Estimates for ideal, clean interfaces

crystal & functional & remark & interfacial work of separation [J m-2] \\
\hline
P63/mcm Ti5Si3(0001) on Fm-3m InTe(111) & ML-predicted r2SCAN+rVV10 & - & 2.64 \\
Fm-3m HoAs(100)/P4/nmm Bi2OS2(001) junction & ML-predicted r2SCAN+rVV10 & this method failed a lab check: work of separation & 1.03 \\
Pm-3m TiIr3(110) on Pnma NaMgF3(001) & ML-predicted r2SCAN+rVV10 & this method failed a lab check: work of separation & 1.37 \\
Pm-3n Nb3Au(110)/P6_3/mmc V2GaC(0001) junction & ML-predicted r2SCAN+rVV10 & - & 4.86 \\
Pm-3m CuAu3(110)/Fm-3m YSe(100) junction & ML-predicted r2SCAN+rVV10 & - & 2.06 \\
P-6m2 WC(10-11) on P4/mmm CoPt(101) & ML-predicted r2SCAN+rVV10 & - & 4.24 \\
Pm-3m TiIr3(100)/F-43m ThNiSn(110) junction & ML-predicted r2SCAN+rVV10 & this method failed a lab check: work of separation & 4.01 \\
Ag(111) on a Li2SiO3(100) substrate & ML-predicted r2SCAN+rVV10 & this method failed a lab check: a work of adhesion's change between two substrates & 0.41 \\
I-42d AgInSe2(101)/Fm-3m CaF2(110) junction & ML-predicted r2SCAN+rVV10 & - & 0.33 \\
P6_3/mmc Zn(0001)/P-3m1 AgScSe2(0001) junction & ML-predicted r2SCAN+rVV10 & this method failed a lab check: work of separation & 1.27 \\
Ir(111) on a NbN(110) substrate & ML-predicted r2SCAN+rVV10 & this method has passed no lab check, and failed one on pairs that react & 4.1 \\
P6/mmm TiB2(0001)/R-3m MgB9N(0001) junction & ML-predicted r2SCAN+rVV10 & this method failed a lab check: work of separation & 4.37 \\